These calculated values have been blurred a little, so none is exact.

When Cd on Ga's site next to P on N's site in wurtzite GaN (P63mc) (remark: Cd_Ga–P_N can rearrange into a lower defect) is treated with approximate HSE06, the pairing energy (positive = bound) for neutral defects is about 0.53 eV.
Density functional theory with approximate HSE06 + SOC puts the conduction band offset of In0.25Al0.75As0.125P0.875 with respect to In0.4375Al0.5625P for the In0.4375Al0.5625P–In0.25Al0.75As0.125P0.875 heterointerface, (001) orientation, at the in-plane lattice constant of GaAs at about 0.07 eV.
For the energy for Ga-site substitution in the GaN interior with respect to the main interfacial site of Mn replacing Al or Ga at the interface of AlN grown on GaN(0001) (2.85×10¹⁴ per cm²) (remark: a nearly equal site gives another shift), approximate r2SCAN yields 0.09 eV.
With approximate r2SCAN, the solute segregation energy ΔE_seg referenced to a bulk-like site in Si for Zn in place of Ge or Si at the interface of Ge on Si(110) (1.59×10¹⁴ per cm²) is -0.80 eV.
In approximate r²SCAN+rVV10 with HSE06 band edges, the valence band offset of GaSb with respect to RbLaSe2 associated with cubic GaSb (110)/rhombohedral RbLaSe2 (10-14) is 1.24 eV.
At the approximate HSE06 + SOC level, the electron barrier height shift for the Ga-on-Si defect in atomic layer 5 (site 1, next to 4 Si atoms) of the Si/amorphous Ti0.50Si0.50 junction, sample 1 is 0.84 eV.
In approximate r2SCAN, the ΔE_seg (In0.5Ga0.5P bulk → interface) associated with N incorporated on the P sublattice at the In0.5Al0.5P-on-In0.5Ga0.5P(001) interface (1.55×10¹⁴ per cm²) is -0.65 eV.
For Cu_i at the In0.5Ga0.5As/InP(001) heterointerface (0.72×10¹⁴ per cm²), approximate r2SCAN gives the ΔE_seg (In0.5Ga0.5As bulk → interface) as -0.06 eV.
Approximate HSE06 + SOC valence band offset of AlP with respect to GaAs0.25P0.75 for AlP/GaAs0.25P0.75 on GaP(001): -0.91 eV.
Note on the P-on-Si defect in atomic layer 5 (site 1, next to 4 Si atoms) of the Si/amorphous Ti0.33Si0.67 junction, sample 1: electron barrier height shift with approximate r²SCAN (VASP, unrelaxed, k points: 4) is -0.95 eV.
The short answer is that the approximate HSE06 metastable (-/0) level relative to the valence band maximum for a F substitutional on O neighboring a P substitutional on Si in sinoite (Si2N2O) is about 5.76 eV.
The approximate r²SCAN+rVV10 data give the ideal work of separation for the W (110)–TaN-ended Ta2N (11−21) interface as about 5.36 J/m^2.
The table lists the approximate HSE06 (0/+) level relative to the valence band maximum for a B substitutional on Si neighboring the O vacancy in quartz (SiO2) (No. 154) as about 4.36 eV.
At the approximate HSE06 level, the pairing energy (positive = bound) for neutral defects for a Be substitutional on Ga neighboring a Be substitutional on Ga in beta-Ga2O3 (No. 12) is about -0.2 eV.
Question: For N in place of Ge or Si at the interface of Si on Si0.75Ge0.25(001) (0.83×10¹⁴ per cm²) (remark: another sort of site lies lower; the alloy is an ordered stand-in; a nearly equal site gives another shift), what is the solute segregation energy ΔE_seg referenced to a bulk-like site in Si in approximate r2SCAN? Answer: -0.1 eV.
Within the approximate r²SCAN+rVV10 with HSE06 band edges approximation, the valence band offset of Ga2AsP with respect to PrOI for P-4m2 Ga2AsP(100) [zincblende (110)] on P4/nmm PrOI(001) (remark: 4f levels left out) takes the value 1.5 eV.
The approximate HSE06 prediction for the pairing energy (positive = bound) for E_F at midgap of a Si substitutional on Al neighboring a Zn substitutional on Al in aluminum nitride (AlN) is about 0.7 eV.
The approximate r2SCAN number for the (2-/0) level relative to the valence band maximum of a N substitutional on O neighboring the Al vacancy in theta-Al2O3 (remark: N_O–v_Al can rearrange into a lower defect) is 1.66 eV.
